Machine-learning estimates, not calculations

ML-predicted r²SCAN+rVV10 run on Fm-3m Cs2TeBr6(111) on P-3m1 BaMg2P2(0001) finished: work of interfacial separation = 0.42 J/m2